Properties predicted by machine learning for possibly hypothetical materials:

[ML-r²SCAN] Sn7Ca(110) surface (Fm-3m): surface formation energy = 0.43 J m⁻²
[ML-r²SCAN+rVV10] Ir2CoSeS3(10-11) surface (R-3m): surface formation energy = 1.30 J m⁻²
[ML-r²SCAN] Si35C37(001) surface (P-4m2): surface formation energy = 3.28 J m⁻²
[ML-r²SCAN+D4] BiOF (P212121), (013) surface: surface formation energy = 0.46 J m⁻²